amorphous As57La43 oxide by ML-HSE06 (remark: a learned potential made the glass) -> estimated band gap (tail states included) 4.94 eV
amorphous Si63Al37 oxynitride with 15% N by ML-r²SCAN (remark: a learned potential made the glass) -> estimated band gap (tail states included) 3.92 eV
a-Si0.91Al0.06Mg0.03O1.94 by ML-r²SCAN (remark: a learned potential made the glass) -> estimated band gap (tail states included) 5.06 eV
a-Ta0.44Si0.33Al0.23O2.105 by ML-r²SCAN (remark: a learned potential made the glass) -> estimated band gap (tail states included) 3.74 eV
a-Al0.53La0.47O1.5 by ML-HSE06 (remark: a learned potential made the glass) -> estimated band gap (tail states included) 5.15 eV
a-Si0.53Al0.29Y0.18OxNy (N/(N+O) = 0.31) by ML-HSE06 (remark: a learned potential made the glass) -> estimated band gap (tail states included) 4.51 eV
amorphous As71S23Se6 by ML-HSE06 (remark: a learned potential made the glass) -> estimated band gap (tail states excluded) 1.94 eV
a-As23S65Sb5Se7 by ML-r2SCAN+D3 (remark: a learned potential made the glass) -> estimated band gap (tail states excluded) 1.89 eV